Predictions of a model fitted to DFT for real and hypothetical materials.

ML-TASK run on CaTaPO₆ in Pna2₁, no. 33 finished: predicted band gap = 4.69 eV
ML-r²SCAN run on Zn₄Co₃Ni₄Pt₄ in P4/mmm, no. 123 finished: formation energy = -0.25 eV per atom
ML-r²SCAN run on SnSi₇N₈ in R3m, no. 160, neutral Si vacancy (V_{Si}), under silicon-rich conditions finished: formation energy = 4.80 eV
ML-r²SCAN run on Li₂Sr₂Ba₂Sn₂Te₄Se₃ in Cm, no. 8 finished: electronic permittivity = 8.2
ML-HSE run on Ba₂Sb₂O₅ in Pnma, no. 62 finished: predicted band gap = 3.16 eV
ML-r²SCAN run on a-SiBON (22 at.% Si, 15.3 at.% B, 53.9 at.% O and 8.8 at.% N) (remark: a learned potential made the glass) finished: static dielectric constant = 4.00
ML-r²SCAN+rVV10 with HSE06 band edges run on BiNbO₄(010)/Ag₃PS₄(100) interface finished: valence offset (film less substrate) = -1.02 eV
ML-r²SCAN+U run on Ca₂MnIrO₆ in P2₁/c, no. 14 finished: predicted band gap = 0.03 eV
ML-r²SCAN run on VRhSi in Pnma, no. 62, Rh–V antisite pair, charge: 0 finished: energy to exchange two nearby atoms = 1.75 eV
ML-r²SCAN with HSE06's shift run on amorphous aluminum zinc barium boron oxide (Zn/(Al+Zn+Ba+B) = 0.13, Ba/(Al+Zn+Ba+B) = 0.08, B/(Al+Zn+Ba+B) = 0.07) (remark: a learned potential made the glass; this method failed a lab check) finished: predicted Tauc gap = 4.92 eV
ML-HSE run on Pd(PF6)2 in P-1, (01-1) surface, from the bulk band edges finished: ionization potential = 11.09 eV
an ML model of a learned potential run on amorphous Ga5Si6S64Se25 finished: density = 2.58 g/cm³
ML-r²SCAN run on amorphous aluminum tantalum oxide (Ta/(Al+Ta) = 0.36) (remark: a learned potential made the glass) finished: static dielectric constant = 11.6
an ML model of a dielectric-dependent hybrid + SOC run on β-Al0.75In0.5Ga0.75O3/β-Al1.25Ga0.75O3 on β-Ga2O3(−201) (remark: this method failed a lab check) finished: hole barrier from the first layer into the second = 0.59 eV
ML-r²SCAN run on amorphous Sb46Mg29Sc25 oxide (remark: a learned potential made the glass) finished: predicted gap with tail states = 3.13 eV
ML-r²SCAN run on FeTi₄P₈ in C2/m, no. 12, Fe–Ti antisite pair, charge: 0 finished: energy to exchange two nearby atoms = 1.48 eV